Approximate values from a learned model (not calculations)

When C substituting for As (CAs) in monoclinic lanthanum diarsenide (P21/c) is calculated with ML-r²SCAN+rVV10 with HSE06 band edges (remark: further charges may be stable), the (+1/0) thermodynamic transition level above the valence band edge is 0.14 eV. We ran ML-DD-RSH-CAM on Fe substituting for Sr (FeSr) in trigonal strontium metaantimonate (P-31m) (remark: further charges may be stable) and found that its (+1/0) thermodynamic transition level above the valence band edge is 3.48 eV.